Source of all values: a machine-learned model estimating the named method's output, not calculations or measurements. Some random noise has been added.

For Os(0001)/corundum-type Al2O3(0001) with Cl at an areal density of 8.9 nm^-2 between film and substrate (remark: not checked against measurements), surrogate r2SCAN gives the relaxed work of separation (cost per unit area of detaching the film, with the impurity on the more favourable face) as 0.29 J/m2.
The surrogate HSE06 number for the neutral binding energy (referenced to the two isolated neutral defects, positive if pairing is favoured) of the Nb interstitial and an interstitial Zr atom on neighbouring sites in AlAs is about 1.79 eV.
Question: For the Ru(0001)-on-rutile-type TiO2(110) interface carrying Zr at an areal density of 2.6 nm^-2 (remark: not checked against measurements), what is the relaxed adhesion energy (work per area to split the interface, minimized over which surface keeps the impurity) in surrogate r2SCAN? Answer: about 1.74 J/m².
Density functional theory with surrogate r2SCAN puts the film-substrate work of separation (including relaxation, with the impurity remaining on the surface where it is more stable) for an overlayer of Rh(111) on β-gallia-type Ga2O3(010) with C at a coverage of 0.62 ML at the buried interface (remark: not checked against measurements) at 1.5 J/m2.
The entry for the Ca(111)/B-ended CuAl2-type W2B(001) interface with 1.11 ML of B (remark: this method has passed no lab check, and failed one on pairs that react) records the surrogate r2SCAN+rVV10 work of separation (relaxed separated slabs minus the joined interface, per unit area, with the impurity on its preferred side) as about 2.9 J/m².
We consider the 1NN complex of the As-on-S substitution with F on the S sublattice in monolayer WS2, for which the surrogate HSE06 neutral-pair binding energy is about 1.66 eV.
Modelling P on the Si sublattice sitting between the amorphous Sn0.6Zn0.4O1.6 film and the Si(001) surface (remark: an idealized interface; a learned potential made the glass) with surrogate r2SCAN, one finds that the interfacial dopant segregation energy is -1.50 eV.
The surrogate r2SCAN data give the film-substrate work of separation (including relaxation, with the impurity remaining on the surface where it is more stable) for a film of Co(0001) on Ta-ended tungsten carbide-type TaN(10-11) with Al at an areal density of 2.5 nm^-2 at the interface (remark: not checked against measurements) as about 4.3 J/m2.
The surrogate r2SCAN data give the relaxed work of separation for W(110) in contact with TiC(110) (rock salt structure) across an interface containing 10.1 atoms/nm² of Al (remark: not checked against measurements) as 3.2 J/m2.
According to surrogate r2SCAN, the relaxed separation work (lower of the values for leaving the impurity on the film or on the substrate) for an interface holding 12.5 O atoms per square nanometre between Pt(001) and antifluorite-type Li2O(110) (remark: not checked against measurements) equals about 1.2 J/m².
